Task: estimate the ML-r²SCAN result for Li6Y(BO3)3 (space group P21/c).
Answer: m_h 5.3 m₀

Q: What does ML-r2SCAN+U+rVV10 give for TiI₂F (space group Amm2)?
A: The m_h is 1.70 m₀.

Task: estimate the ML-r²SCAN result for TiGe2O6 (space group C2/c).
Answer: m_h 3.5 m₀

Task: estimate the ML-r2SCAN+U result for BaCoF4 (space group Cmcm).
Answer: m_h 22.5 m₀

Q: What does ML-r²SCAN give for AgPaVTe4 (space group Imma)?
A: The m_h is 1.76 m₀.

Task: estimate the ML-r2SCAN+rVV10 result for C₅Li₆O₇U (space group P2₁).
Answer: m_h 15.8 m₀

Task: estimate the ML-r2SCAN+rVV10 result for CsBiHS3 (space group C2).
Answer: m_h 1.61 m₀

Task: estimate the ML-r²SCAN result for Mn₂Ag₂GeO₆ (space group C2/m).
Answer: m_h 2.34 m₀

Q: What does ML-r²SCAN give for CuCeCaS₃ (space group P1̄)?
A: The m_h is 17.3 m₀.

Task: estimate the ML-r²SCAN result for RbBiCu2F8 (space group I422).
Answer: m_h 13.1 m₀

Q: What does ML-r2SCAN+rVV10 give for Cs3B3Se10 (space group P-1)?
A: The m_h is 2.84 m₀.

Q: What does ML-r²SCAN give for LaCaNa₂H₃F₄ (space group Immm)?
A: The m_h is 1.58 m₀.

Task: estimate the ML-r2SCAN+rVV10, averaged at 300 K result for GaSiO2(AsO4) (space group P212121).
Answer: average hole effective mass 14.3 m₀

Task: estimate the ML-r²SCAN result for Y2AlF9 (space group P-3m1).
Answer: m_h 5.5 m₀

Task: estimate the ML-r²SCAN result for ScSrCsH₂F₄ (space group Pnma).
Answer: m_h 5.0 m₀

Q: What does ML-r²SCAN give for PbBeF6 (space group P-6)?
A: The m_h is 9.8 m₀.

Task: estimate the ML-r2SCAN+rVV10 result for Tm(SeO₃)₃·6H₂O (space group P1̄).
Answer: m_h 14.4 m₀

Q: What does ML-r²SCAN give for NbMgAsO₆ (space group P3̄1c)?
A: The m_h is 3.6 m₀.

Task: estimate the ML-r2SCAN, averaged at 300 K, over all directions result for SnMgDy₂O₆ (space group P2₁/c).
Answer: average hole effective mass 3.05 m₀

Q: What does ML-r²SCAN give for Y2Ag3SbS6 (space group C2/m)?
A: The m_h is 0.42 m₀.

Q: What does ML-r2SCAN+rVV10 give for C₁₆H₂₆Cl₂AuN₂O₂ (space group P1̄)?
A: The m_h is 11.3 m₀.

Task: estimate the ML-r2SCAN+rVV10 result for Ac₄Ba₄GeS₁₂ (space group Pnnm).
Answer: m_h 1.89 m₀

Task: estimate the ML-r²SCAN result for GaIn₂Zn₈BO₁₄ (space group I4̄).
Answer: m_h 2.97 m₀

Q: What does ML-r2SCAN+rVV10 give for C12H10BrCl3O2S (space group P-1)?
A: The m_h is 8.8 m₀.

Q: What does ML-r2SCAN+rVV10 give for ThInKCl₆ (space group P6̄)?
A: The m_h is 3.11 m₀.

Task: estimate the ML-r²SCAN result for Au₂SiO₃ (space group P2₁2₁2₁).
Answer: m_h 1.28 m₀

Task: estimate the ML-r²SCAN result for TlAgSb₂Mo₂Se₂S₆ (space group P1̄).
Answer: m_h 1.50 m₀

Task: estimate the ML-r2SCAN+rVV10 result for Al₂LiKCl₈ (space group R3̄).
Answer: m_h 7.9 m₀

Task: estimate the ML-r2SCAN+rVV10, averaged at 300 K result for Cd₂BeCaF₈ (space group Pmc2₁).
Answer: average hole effective mass 8.0 m₀

Q: What does ML-r²SCAN give for TiGd₃SbO₉ (space group P2₁)?
A: The m_h is 6.5 m₀.

Q: What does ML-r²SCAN give for EuLiRb₂F₆ (space group Pmc2₁)?
A: The m_h is 30.2 m₀.

Q: What does ML-r2SCAN+rVV10 give for C₄H₈AgN₃S (space group P1)?
A: The m_h is 3.5 m₀.